Crystal; Theory; Remark; low-frequency dielectric constant
amorphous Hf59Y28Au13 oxide; ML-r2SCAN; a learned potential made the glass; 19.4